formula, symmetry, case, theory, remark, result
amorphous Ti57S28Sc15 oxide, -, -, ML-HSE06, a learned potential made the glass, predicted Eg including tail states 4.03 eV
BaCu21Ag4Sn7, Pmmm, -, ML-r2SCAN, -, ΔEf -0.01 eV atom⁻¹
Sc3BO6(122), "Pnma, No. 62", -, ML-r2SCAN+rVV10, -, valence band maximum below the vacuum level 6.79 eV
"In0.125Al0.25Ga0.625Sb/InAs0.6875P0.3125 heterostructure, coherently strained to (001)-oriented InAs", -, -, ML-HSE06 + SOC, this method failed a lab check, conduction band offset Ec(InAs0.6875P0.3125) − Ec(In0.125Al0.25Ga0.625Sb) -0.96 eV
two-layer Sc2GeI2 (bulk space group 166), -, -, ML-r2SCAN+rVV10, this method failed a lab check, work of adhesion 0.249 J/m2
P2O5 (phosphoric anhydride), "Pnma, No. 62", "interstitial hydrogen, under the most favorable growth conditions for the defect", ML-r2SCAN+rVV10 with HSE06 band edges, further charges may be stable, formation energy (EF = Eg/2) 1.30 eV
SrLaY2Mg2CuIr, "P-4m2, No. 115", -, ML-r2SCAN, -, ΔEf -0.27 eV atom⁻¹
Mg2Sn2N3P, "C2, No. 5", -, ML-r2SCAN and r2SCAN+rVV10, -, low-frequency dielectric constant 10.2
N13H14Ru, "Pc, No. 7", -, ML-HSE06, -, predicted band-gap energy 2.73 eV
Sc2TlN, P63/mmc, -, ML-r2SCAN, -, shear modulus G 73 GPa
Ir3CrN4, P-6m2, -, ML-r2SCAN, -, bulk modulus B 347 GPa
Rb4Th2(P2Se6)3, "P-1, No. 2", "fluorine dopant on a selenium site, under the most favorable growth conditions for the defect", ML-r2SCAN+rVV10 with HSE06 band edges, further charges may be stable, formation energy (EF = Eg/2) 1.14 eV